These notes report only estimates from a machine-learned model of what the named methods would give, not calculations or measurements. Some random noise has been added.

Next is Zr(0001) bonded to TiSi(110) (FeB structure) with Zr at 2.7 atoms per nm² in between (remark: this method has passed no lab check, and failed one on pairs that react), where estimated r2SCAN+rVV10 puts the relaxed work of separation at 3.2 J/m2.
Within the estimated r2SCAN approximation, the separation energy per unit area (after relaxation, impurity kept on the side that minimizes the energy) for the W(110)/NaF(001) (rock salt structure) stack with 4.8 atoms/nm² of Al between the layers (remark: not checked against measurements) takes the value 0.6 J/m2.
For the Cu3Au(111)/SrO(001) (rock salt structure) boundary decorated with Mn at 0.80 monolayer coverage (remark: not checked against measurements), we find the estimated r2SCAN relaxed separation energy per unit area to be about 1.5 J/m².
Result for a film of Pd(111) on CrB-type VB(111) with C impurities at 1.1e15 cm⁻² at the interface (remark: not checked against measurements), estimated r2SCAN level, relaxed work of separation: 2.1 J/m².
